## BaBi2S4 (#62), (100) facet
ML-r2SCAN+rVV10 results
ionization potential: 4.81 eV

## ε-thulium(III) sulfide, (01-15) facet
ML-r2SCAN results
remark: 4f levels left out
ionization potential: 6.03 eV

## Cs3GeSe3 (#15), (111) facet
ML-r2SCAN+rVV10 results
ionization potential: 3.22 eV

## InGeSe (#164), (0001) facet
ML-r2SCAN+rVV10 results
ionization potential: 5.54 eV

## K3ScSe3 (#198), (110) facet
ML-r2SCAN+rVV10 results
ionization potential: 4.16 eV

## CrSiPO6 (#102), (110) facet
ML-r2SCAN+U results
ionization potential: 7.29 eV

## Cd2BeTe3 (#44), (100) facet
ML-r2SCAN results
ionization potential: 5.52 eV

## Li2CdO2 (#164), (0001) facet
ML-r2SCAN results
ionization potential: 4.04 eV

## TbGeSe3 (#148), (11-23) facet
ML-r2SCAN results
remark: 4f levels left out
ionization potential: 5.81 eV

## AgZn2InS4 (I-42m), (111) surface
ML-r2SCAN+rVV10 results
ionization potential: 5.99 eV

## AsP (#62), (100) facet
ML-r2SCAN+D4 results
ionization potential: 4.85 eV

## MgInSi2 (#19), (010) facet
ML-r2SCAN results
ionization potential: 4.48 eV

## AlHf2(SnN2)N3 (#12), (001) facet
ML-r2SCAN results
ionization potential: 5.46 eV

## Ca2InAlS5 (#36), (110) facet
ML-r2SCAN+rVV10 results
ionization potential: 5.87 eV

## Sc2Si2S7 (#12), (601) facet
ML-r2SCAN+rVV10 results
ionization potential: 6.62 eV

## Na2Li2B2O5 (#63), (110) facet
ML-r2SCAN results
ionization potential: 4.32 eV

## Ba7Te8Pb14Se14 (#164), (01-12) facet
ML-r2SCAN+rVV10 results
ionization potential: 4.41 eV

## Ti7SiO16 (#65), (661) facet
ML-r2SCAN+U results
ionization potential: 7.63 eV

## Ti2Ge3O10 (#35), (010) facet
ML-r2SCAN+rVV10 results
ionization potential: 7.93 eV

## Bi2GeSe4 (#166), (0001) facet
ML-r2SCAN+rVV10 results
ionization potential: 5.87 eV

## Ca2Ti3Ta2O13 (#2), (010) facet
ML-r2SCAN results
ionization potential: 7.06 eV

## CaPtS (#198), (210) facet
ML-r2SCAN results
ionization potential: 4.06 eV

## Rb2HgGe (#63), (110) facet
ML-r2SCAN results
ionization potential: 1.90 eV

## FrNa2P (#225), (111) facet
ML-r2SCAN results
ionization potential: 1.76 eV